Surrogate-model predictions

surrogate HSE06 run on diamond cubic Si [Fd-3m], Ag replacing a Si atom next to a Mn atom at an interstitial site (remark: shallow levels aren't counted) finished: +1/0 thermodynamic level (from VBM) = 0.33 eV